Surrogate-model predictions

Crystal & Space group & System & Theory & Remark & Result \\
\hline
wurtzite GaN & P6₃mc & arsenic atom occupying a nitrogen lattice site paired with a niobium atom occupying a gallium lattice site & ML-estimated HSE06 hybrid DFT & - & binding energy of the complex (energy cost of separating the pair) for neutral defects 0.45 eV \\
α-Al₂O₃ & R-3c & silicon atom occupying an oxygen lattice site paired with a copper interstitial defect & surrogate HSE06 hybrid DFT & shallow levels aren't counted & charge-state transition level (6+/5+) referenced to the VBM 1.23 eV \\
ordered Hf₀.₅Zr₀.₅O₂ & Pc & arsenic atom occupying a hafnium lattice site paired with a beryllium atom occupying a hafnium lattice site, ordered alloy phase & ML-predicted HSE06 hybrid DFT & - & binding energy of the complex (energy cost of separating the pair) for (As_Hf–Be_Hf)³⁻ from As_Hf¹⁻ + Be_Hf²⁻ 0.24 eV \\
SiO₂ & P3₂21 & diffusion of interstitial fluorine, α-quartz, q = +1 & ML-predicted r2SCAN meta-GGA & - & migration barrier 1.12 eV \\
calcium fluoride (CaF₂) & Fm-3m & diffusion of interstitial germanium, fluorite-type, q = +2 & ML-HSE06 hybrid DFT & - & migration barrier 1.68 eV \\
HfSiO₄ & I4₁/amd & nitrogen atom occupying an oxygen lattice site paired with a strontium atom occupying a silicon lattice site & surrogate HSE06 hybrid DFT & shallow levels aren't counted & charge-state transition level (4+/3+) under the CBM 6.22 eV \\
monoclinic HfO₂ & P2₁/c & potassium atom occupying a hafnium lattice site paired with a zirconium atom occupying a hafnium lattice site & estimated HSE06 hybrid DFT & - & binding energy of the complex (energy cost of separating the pair) for neutral defects 0.02 eV \\
zinc-blende GaAs & F-43m & As on Ga's site next to a vacancy of As & ML-estimated HSE06 hybrid DFT & shallow levels aren't counted & charge-state transition level (2+/1+) referenced to the VBM 0.16 eV \\
periclase (MgO) & - & iron atom occupying a magnesium lattice site paired with a nickel interstitial defect & ML-HSE06 hybrid DFT & shallow levels aren't counted & charge-state transition level (2+/1+) under the CBM 3.8 eV \\
h-BN & P63/mmc & As on N's site next to Sn on B's site & ML-estimated HSE06 hybrid DFT & - & binding energy of the complex (energy cost of separating the pair) for (As_N–Sn_B)³⁺ from As_N²⁺ + Sn_B¹⁺ -0.51 eV \\
B4 ZnO & - & arsenic atom occupying a zinc lattice site paired with a zinc vacancy & ML-estimated HSE06 hybrid DFT & - & binding energy of the complex (energy cost of separating the pair) for (As_Zn–V_Zn)²⁺ from As_Zn³⁺ + V_Zn¹⁻ 2.17 eV \\
cubic Y2O3 & Ia-3 & P on O's site next to Te on O's site & ML-predicted HSE06 hybrid DFT & shallow levels aren't counted & charge-state transition level (3+/1+) referenced to the VBM 2.37 eV \\
beta-Si3N4 & P63/m & C on Si's site next to Li on Si's site & ML-estimated HSE06 hybrid DFT & shallow levels aren't counted & charge-state transition level (2-/3-) under the CBM 3.02 eV \\
α-quartz GeO₂ & - & carbon atom occupying an oxygen lattice site paired with a potassium interstitial defect & estimated HSE06 hybrid DFT & shallow levels aren't counted & charge-state transition level (2+/1+) referenced to the VBM 1.82 eV \\
CuAu-I ordered In₀.₅Ga₀.₅As & P-4m2 & beryllium atom occupying a gallium lattice site paired with a titanium atom occupying a gallium lattice site, ordered alloy phase & ML-predicted HSE06 hybrid DFT & - & binding energy of the complex (energy cost of separating the pair) for (Be_Ga–Ti_Ga)⁰ from Be_Ga¹⁻ + Ti_Ga¹⁺ 0.26 eV \\
monoclinic ZrO₂ & P2₁/c & indium atom occupying a zirconium lattice site paired with a niobium atom occupying a zirconium lattice site & ML-HSE06 hybrid DFT & shallow levels aren't counted & charge-state transition level (0/1-) referenced to the VBM 4.02 eV \\
bixbyite In₂O₃ & - & gallium atom occupying an indium lattice site paired with an yttrium atom occupying an indium lattice site & ML-HSE06 hybrid DFT & - & binding energy of the complex (energy cost of separating the pair) for (Ga_In–Y_In)¹⁺ from Ga_In¹⁺ + Y_In⁰ 0.15 eV \\
zinc-blende Si₀.₅Ge₀.₅ & - & sodium atom occupying a silicon lattice site paired with a phosphorus atom occupying a germanium lattice site, ordered alloy phase & ML-predicted HSE06 hybrid DFT & shallow levels aren't counted & charge-state transition level (1-/2-) under the CBM 0.41 eV \\
indium gallium zinc oxide (InGaZnO₄) & P2/m & beryllium atom occupying a gallium lattice site paired with a calcium atom occupying an indium lattice site, ordered alloy phase & estimated HSE06 hybrid DFT & shallow levels aren't counted & charge-state transition level (1-/2-) under the CBM 1.69 eV \\
3C-GaP & - & carbon atom occupying a phosphorus lattice site paired with a rhenium atom occupying a gallium lattice site & estimated HSE06 hybrid DFT & - & binding energy of the complex (energy cost of separating the pair) for (C_P–Re_Ga)⁰ from C_P¹⁻ + Re_Ga¹⁺ 0.57 eV \\
rutile TiO₂ & - & fluorine atom occupying an oxygen lattice site paired with a lanthanum atom occupying a titanium lattice site & ML-predicted HSE06 hybrid DFT & - & binding energy of the complex (energy cost of separating the pair) for neutral defects 2.8 eV \\
aluminum arsenide (AlAs) & F-43m & diffusion of interstitial vanadium, zinc-blende, q = +1 & ML-r2SCAN meta-GGA & - & migration barrier 1.2 eV \\
3C-SiC & - & boron atom occupying a carbon lattice site paired with a chlorine atom occupying a carbon lattice site & ML-estimated HSE06 hybrid DFT & - & binding energy of the complex (energy cost of separating the pair) for EF = Ev + Eg/2 1.49 eV \\
rhombohedral LaAlO3 & R-3c & Ga on La's site next to Sr on Al's site & ML-HSE06 hybrid DFT & shallow levels aren't counted & charge-state transition level (1-/3-) referenced to the VBM 4.83 eV \\
wurtzite AlN & - & gallium atom occupying a nitrogen lattice site paired with a sodium interstitial defect & surrogate HSE06 hybrid DFT & - & binding energy of the complex (energy cost of separating the pair) for (Ga_N–Naᵢ)²⁺ from Ga_N¹⁺ + Naᵢ¹⁺ -0.07 eV \\
wurtzite BeO & P63mc & Ge on Be's site next to a vacancy of O & estimated HSE06 hybrid DFT & - & binding energy of the complex (energy cost of separating the pair) for neutral defects 2.61 eV \\
cubic Sc₂O₃ & - & boron atom occupying a scandium lattice site paired with an indium atom occupying a scandium lattice site & ML-predicted HSE06 hybrid DFT & - & binding energy of the complex (energy cost of separating the pair) for (B_Sc–In_Sc)¹⁺ from B_Sc¹⁺ + In_Sc⁰ 0.25 eV \\
rutile SnO₂ & - & calcium atom occupying a tin lattice site paired with a titanium atom occupying a tin lattice site & estimated HSE06 hybrid DFT & - & binding energy of the complex (energy cost of separating the pair) for (Ca_Sn–Ti_Sn)¹⁻ from Ca_Sn¹⁻ + Ti_Sn⁰ 0.7 eV \\
sphalerite-type CdTe & - & germanium atom occupying a cadmium lattice site paired with a tellurium vacancy & ML-HSE06 hybrid DFT & - & binding energy of the complex (energy cost of separating the pair) for p-type limit, EF = Ev -1.16 eV \\
gallium oxide (Ga₂O₃) & C2/m & gallium-vacancy-assisted migration of gallium-site arsenic, β-phase, q = -1 & ML-r2SCAN meta-GGA & - & migration barrier 3.14 eV \\
2H-MoS2 & P63/mmc & Ta on Mo's site next to Y on Mo's site & ML-HSE06 hybrid DFT & - & binding energy of the complex (energy cost of separating the pair) for (Ta_Mo–Y_Mo)¹⁻ from Ta_Mo¹⁻ + Y_Mo¹⁻ + h⁺ -0.06 eV \\
Y3Al5O12 & Ia-3d & vanadium migration by the interstitial mechanism, garnet, charge +2 & surrogate HSE06 hybrid DFT & - & migration barrier 1.14 eV \\